Source of all values: a machine-learned model estimating the named method's output, not calculations or measurements. Some random noise has been added.

The ML-HSE06 functional places the neutral binding energy (referenced to the two isolated neutral defects, positive if pairing is favoured) for substitutional Cr on the Zn site paired with Hf at an interstitial site at nearest-neighbour distance in ZnS at 2.1 eV.
The entry for the interface between Ag(001) and wurtzite-type ZnO(10-10) containing 4.0 atoms/nm² of H (remark: this method failed a lab check: a work of adhesion's change between two substrates) records the ML-r2SCAN+rVV10 relaxed interfacial work of separation as 1.1 J/m².
Our ML-HSE06 estimate of the neutral binding energy (referenced to the two isolated neutral defects, positive if pairing is favoured) for the 1NN complex of substitutional Y on the Si site with the Re_Ge substitutional defect in SiGe (F-43m) is 1.8 eV.
[ML-HSE06] The pair binding energy for the nearest-neighbour configuration of a monovacancy and a substitutional vanadium atom in Ge (remark: all defects neutral) is about 2.2 eV.
When TiN(001) deposited over Cl impurities at 4.8e14 cm⁻² on Si2N2O(110) (sinoite structure) (remark: not checked against measurements) is treated with ML-r2SCAN, the relaxed separation energy per unit area is 0.17 J/m2.
The ML-r2SCAN segregation energy for interstitial S at the junction of Mo and Si(001) (remark: an idealized interface) is -1.90 eV.
The value we adopt for the ML-HSE06 overall cluster binding energy (all species neutral, positive when more stable than the fully separated parts) of a cluster of three Bi and one P substituted next to a vacancy in Ge is 6.7 eV.
Using ML-HSE06, we find that the neutral-pair binding energy (positive when the pair is more stable than its separate neutral parts) for SiGe, ordered as zinc blende (the real alloy is random) containing Ba at a site normally held by Si and vanadium on the Si sublattice as nearest neighbours is 1.56 eV.
The ML-r2SCAN data give the interfacial segregation energy (energy at the preferred interface site, taking the semiconductor interior as zero) for an interstitial C atom at the boundary between Si(110) and a film of NiP (remark: an idealized interface) as about -1.8 eV.
Note on the Re(0001)-on-wolframite-type MgWO4(-111) interface carrying an amount of Cr equivalent to 0.58 ML (remark: not checked against measurements): work of adhesion (energy per area to part the interface into relaxed surfaces, leaving the impurity where the energy is lower) with ML-r2SCAN is about 1.6 J/m².
When one Ta atom in an interstitial position at the boundary between Si(111) and a film of Zn (hcp) (remark: an idealized interface) is treated with ML-r2SCAN, the segregation energy (final minus initial energy as the dopant leaves the semiconductor interior for the best interface site) is -2.38 eV.
